compound	space group	system	functional	remark	result
Sc3Ni8Pd	R3m	-	ML-DFT (r2SCAN)	-	predicted band gap 0.00 eV
amorphous Mg47Ta25Y23Al5 oxide	-	-	ML-r2SCAN with HSE06's shift	a learned potential made the glass; this method failed a lab check	predicted Tauc gap 5.14 eV
Ca2ZnIrO6	C2/m	-	ML-DFT (r2SCAN)	-	bulk modulus 151 GPa
Pm2SiO4S	Pbcm	temperature: 300	ML-DFT (r2SCAN)	-	mean lattice thermal conductivity with one isotope of each element at 300 K by the Boltzmann equation in r2SCAN 2.92 W/(m K)